Estimated by a model fitted to DFT

full-Heusler Co2FeSi(110) deposited on orthorhombic CaSnO3(001) by surrogate r2SCAN+rVV10 (remark: this method failed a lab check: work of separation) -> W_sep 2.33 J/m^2
I41/amd Sn(100) on Fddd TiSi2(111) by surrogate r2SCAN+rVV10 -> W_sep 1.26 J/m^2
ε-GaSe(0001) deposited on tetragonal TeO2(110) by surrogate r2SCAN+rVV10 -> W_sep 0.21 J/m^2
hexagonal C(0001) deposited on body-centered cubic Mo(110) by surrogate r2SCAN+rVV10 -> W_sep 1.4 J/m^2